formula	theory	remark	Ev(film) - Ev(substrate) [eV]
Fm-3m CaTe(100) on Fd-3m Si(100), fit 3	ML-r2SCAN+rVV10 with HSE06 band edges	-	-0.82
InSe(0001) (P6_3/mmc) deposited on ferroelectric orthorhombic HfO2(110)	ML-r2SCAN+rVV10 with HSE06 band edges	-	1.22
tetragonal RbN3(100) deposited on cubic BaS(100)	ML-r2SCAN+rVV10 with HSE06 band edges	-	-1.27
rhombohedral NaTmS2(0001) deposited on fergusonite GdNbO4(010)	ML-r2SCAN+rVV10 with HSE06 band edges	4f levels left out	4.03
cubic CdS(111)A deposited on rhombohedral Ba3As2O8(01-12)	ML-r2SCAN+rVV10 with HSE06 band edges	-	2.11
cubic RbF(100) deposited on cubic AlAs(110)	ML-r2SCAN+rVV10 with HSE06 band edges	-	-2.98
fergusonite PrNbO4(010) deposited on tetragonal Ga2AsP(100) [zincblende (110)]	ML-r2SCAN+rVV10 with HSE06 band edges	4f levels left out	-3.70
tetragonal HgCdTe2(100) [zincblende (110)] deposited on cubic AgSbF6(100)	ML-r2SCAN+rVV10 with HSE06 band edges	-	2.36
P63/mmc WS2(0001) on F-43m LiAlSi(110)	ML-r2SCAN+rVV10 with HSE06 band edges	-	-0.86
cubic PbTe(110) deposited on cubic AlP(110)	ML-r2SCAN+rVV10 with HSE06 band edges	-	0.76
rhombohedral Th3N4(01-15) deposited on pyrochlore La2Zr2O7(110)	ML-r2SCAN+rVV10 with HSE06 band edges	-	2.80
orthorhombic SiSe2(100) deposited on cubic GaAs(100)	ML-r2SCAN+rVV10 with HSE06 band edges	-	-2.02
spinel Mg2GeO4(110) deposited on cubic SiGe(110), lattice match 2	ML-r2SCAN+rVV10 with HSE06 band edges	-	-3.64
cubic GaP(100) deposited on brownmillerite Ba2In2O5(100)	ML-r2SCAN+rVV10 with HSE06 band edges	-	0.56
Pnnm RuP2(010) on P42/mnm NiF2(110), fit 2	ML-r2SCAN+rVV10 with HSE06 band edges	-	2.30
half-Heusler ZrCoBi(110) deposited on tetragonal AlGaAs2(112) [zincblende (110)]	ML-r2SCAN+rVV10 with HSE06 band edges	-	0.33
orthorhombic Al2TiO5(010) deposited on cubic Ar(111)	ML-r2SCAN+rVV10 with HSE06 band edges	-	2.01
Fm-3m Ar(110) on F-43m SiC(110)	ML-r2SCAN+rVV10 with HSE06 band edges	-	-4.79
orthorhombic PtO2(100) deposited on cubic ZrO2(110)	ML-r2SCAN+rVV10 with HSE06 band edges	-	0.97
Pa-3 RuS2(100) on C2/m MgV2O6(001)	ML-r2SCAN+rVV10 with HSE06 band edges	-	1.82
rock-salt LiF(100) deposited on cubic AlAs(110)	ML-r2SCAN+rVV10 with HSE06 band edges	-	-5.99
PbFCl-type NdSF(001) deposited on cubic SiGe(110)	ML-r2SCAN+rVV10 with HSE06 band edges	4f levels left out	-2.30
tetragonal XeIF7(001) deposited on Rb2PdCl6(100) (Fm-3m)	ML-r2SCAN+rVV10 with HSE06 band edges	-	-3.13
cubic NaF(100) deposited on γ-Bi2MoO6(100)	ML-r2SCAN+rVV10 with HSE06 band edges	-	-2.21